The following values are all machine-learning estimates of the named functional's results, rather than calculations or measurements. Some random noise has been added.

The estimated r2SCAN number for the dopant segregation energy (best interface site relative to the semiconductor interior, negative if the interface is preferred) of the Ta2AlC/Si(001) interface with the Ge-on-Si substitution (remark: an idealized interface) is -0.2 eV.
[estimated r2SCAN] The segregation energy per dopant atom for an interstitial N atom at the plane of contact between TaGe2 and Si(110) (remark: an idealized interface) is about -1.8 eV.
With exchange and correlation described by estimated r2SCAN, the best-site segregation energy (interface minus semiconductor interior) for one Zn atom in place of a host Si atom placed at the Zr3Au-on-Si(110) interface (remark: an idealized interface) is -1.68 eV.
Our estimated r2SCAN estimate of the bulk-to-interface segregation energy for one Cr atom in an interstitial position at the buried interface of CaGe-covered Si(110) (remark: an idealized interface) is -1.1 eV.
The interface segregation energy (lowest-energy interface site minus semiconductor bulk site) obtained with estimated r2SCAN for the Zn/Si(111) interface with the Sn-on-Si substitution (remark: an idealized interface) is -0.1 eV.
[estimated r2SCAN] The best-site segregation energy for the VIr (relaxed from COD 2310206)/Si(001) heterointerface hosting a single F interstitial (remark: an idealized interface) is -1.2 eV.
In this work, the segregation energy (final minus initial energy as the dopant leaves the semiconductor interior for the best interface site) for an extra Al atom between lattice sites at the plane of contact between amorphous Al2Hf2O7 and Si(001) (remark: an idealized interface; a learned potential made the glass) at the estimated r2SCAN level is about -3.40 eV.
Property: segregation energy (energy change on moving the dopant from inside the semiconductor to its most stable interface site); system: W at an interstitial site at an interface site in the ZrGe2 (C49)/Ge(001) stack (remark: an idealized interface); estimated r2SCAN value: about -3.7 eV.
Using estimated r2SCAN, we find that the interface segregation energy (lowest-energy interface site minus semiconductor bulk site) for a substitutional Bi atom at the interface of Si(001) with an overlayer of Cr (bcc) (remark: an idealized interface) is about -0.5 eV.
The estimated r2SCAN functional places the segregation energy (negative when the best interface site is more stable than a site inside the semiconductor) for Rh3Se8 on Si(001) with the C_i defect at the interface (remark: an idealized interface) at -1.82 eV.
Estimated r2SCAN puts the dopant segregation energy (best interface site relative to the semiconductor interior, negative if the interface is preferred) for the N interstitial sitting between the Ru film and the Ge(110) surface (remark: an idealized interface) at -2.0 eV.
The estimated r2SCAN number for the dopant segregation energy (positive if the dopant prefers the semiconductor interior to every interface site) of the S interstitial placed at the Ir (fcc)-on-SiGe(110) interface (remark: an idealized interface) is -2.15 eV.
Estimated interfacial dopant segregation energy for a single N interstitial where YGe meets SiGe(110) (remark: an idealized interface) (estimated r2SCAN): about -2.6 eV.
For a system consisting of an extra C atom between lattice sites at the junction of Zr5Ge3 and SiGe(001) (remark: an idealized interface), the estimated r2SCAN interfacial dopant segregation energy is -2.2 eV.
Next is substitutional Zn at the Nb2Se/Si(001) interface (remark: an idealized interface), where estimated r2SCAN puts the solute segregation energy (energy with the dopant at its preferred interface site less that with it in the semiconductor) at about -2.4 eV.
This section concerns a single Sb atom replacing Si at an interface site in the CuGa2/Si(111) stack (remark: an idealized interface), whose interfacial dopant segregation energy in estimated r2SCAN is -1.0 eV.
With the estimated r2SCAN functional, the segregation energy (minimum dopant energy over interface sites minus its energy within the semiconductor) for one H atom in an interstitial position where Ta2Si (CuAl2 type) meets Si(001) (remark: an idealized interface) works out to -1.3 eV.
